Estimated by a model fitted to DFT

When Bi(0001) on B-ended MgB2(10−14) (aluminium diboride structure) is calculated with surrogate r2SCAN+rVV10 (remark: this method has passed no lab check, and failed one on pairs that react), the work of separation (WoS) is 0.74 J m⁻².
When Pm-3m MgAg(100) on Pm-3m YB6(110) is calculated with surrogate r2SCAN+rVV10, the work of interfacial separation is 2.22 J m⁻².
We ran surrogate r2SCAN+rVV10 on Pm-3n Nb3Ge(111) on P63/mmc Dy(10-11) and found that its work of interfacial separation is 3.05 J m⁻².
When P63/mcm Nb5N6(10-12) on Pmc21 AlInN2(110) [wurtzite (10-10)] is calculated with surrogate r2SCAN+rVV10 (remark: this method failed a lab check: work of separation), the work of interfacial separation is 1.98 J m⁻².